Rough figures, taken from calculations and perturbed at random

compound & system & method & result \\
\hline
alpha-GaN & C_Ga-O_N complex & approximate HSE06 & complex binding energy, C_Ga(+1) + O_N(+1) → C_Ga–O_N(+2) 0.68 eV \\
ferroelectric orthorhombic HfO2 & lanthanum in place of one hafnium atom next to scandium in place of one hafnium atom & approximate HSE06 & complex binding energy with E_F at the conduction band's bottom -0.18 eV \\